Estimates, from a fitted model

Columns: ML-estimated transverse sound speed [m/s]; ML-estimated highest optical phonon frequency [cm-1]; ML-estimated modulus of rigidity [gigapascals]
SnGaTe₃ | 1600 240 14.1
In₂Mg₃Si₃S₁₂ | 2800 560 24.2
BaCS3 | 1900 1200 11.5
GaKS₂ | 2200 390 14.3
W₅B₆ | 3900 710 225
ZnCd₂Sb₂ | 1500 160 15.5
Cu₂CaAs₂ | 2300 220 31.0
GePSe3 (space group R-3) | 1800 460 14.7